Within ML-r²SCAN, CaRh3MgGa [P-6m2] is found to have a plasma frequency of 4.32 eV. Within ML-r²SCAN+rVV10, SrLaYBi₃ [No. 109] is found to have a plasma frequency of 2.54 eV. Within ML-r²SCAN, CaAu₃Al₃ [No. 11] is found to have a plasma frequency of 4.49 eV. Within ML-r²SCAN, La₃FeGa₃Ge₂ [No. 189] is found to have a plasma frequency of 1.27 eV. V2RuGa [F-43m] was studied in ML-r²SCAN, where its plasma frequency equals 2.40 eV. Within ML-r²SCAN, LaNi₂Sb₂ [No. 12] is found to have a plasma frequency of 3.75 eV. Within ML-r²SCAN+U, FeTiIrO₆ [No. 163] is found to have a plasma frequency of 1.17 eV. Within ML-r²SCAN, from the Fermi surface, MnNi4Sb [C2/m] is found to have a mean plasma frequency of 3.54 eV. Y8ZnAs3Te4 [R-3m] was studied in ML-r²SCAN+rVV10, where its plasma frequency equals 2.69 eV. Sc₄Cr₂Pt₁₈PbAu₃ [No. 149] was studied in ML-r²SCAN, where its plasma frequency equals 2.62 eV. Rh₅ZnTe [No. 123] was studied in ML-r²SCAN, where its plasma frequency equals 4.45 eV. Within ML-r²SCAN, Y₃Os₄Al₁₂ [No. 64] is found to have a plasma frequency of 2.35 eV.